ML-r²SCAN + SOC gives Ta3SeBr4O3 (P3m1, No. 156) a spin-splitting strength α in the conduction band of 0.1395 eV Å.
ML-r²SCAN + SOC gives rubidium magnesium selenide (Rb2MgSe2) (Ibam, No. 72) a spin-splitting strength α in the conduction band of 0.0000 eV Å.
ML-r²SCAN + SOC gives TlSr2GaBr6 (R3) a spin-splitting strength α in the conduction band of 0.3628 eV Å.
ML-r²SCAN + SOC gives YCo5O9 (P21/c) a spin-splitting strength α in the conduction band of 0.0000 eV Å.
ML-r²SCAN + SOC gives barium strontium zinc phosphide (Ba2Sr3Zn2P18) (Imma, No. 74) a spin-splitting strength α in the conduction band of 0.0000 eV Å.
ML-r²SCAN + SOC gives ordered K0.5Na0.5SnI3 (P1, No. 1) a spin-splitting strength α in the conduction band of 0.8548 eV Å.
ML-r²SCAN + SOC gives FrLiCl6 (P-1) a spin-splitting strength α in the conduction band of 0.0000 eV Å.
ML-r²SCAN + SOC gives AuRb6Br2I3 (C2/m, No. 12) a spin-splitting strength α in the conduction band of 0.0000 eV Å.
ML-r²SCAN + SOC predicts that ordered Na0.5Li0.5GeBr3 (R3, No. 146) has a spin-splitting strength α in the conduction band of 0.3731 eV Å.
ML-r²SCAN + SOC gives Sr8O5(PO4)2 (C2/m) a spin-splitting strength α in the conduction band of 0.0000 eV Å.
ML-r²SCAN + SOC gives Sr2SeF2 (I4/mmm, No. 139) a spin-splitting strength α in the conduction band of 0.0000 eV Å.
ML-r²SCAN + SOC gives TlRuF5 (C2/c) a spin-splitting strength α in the conduction band of 0.0000 eV Å.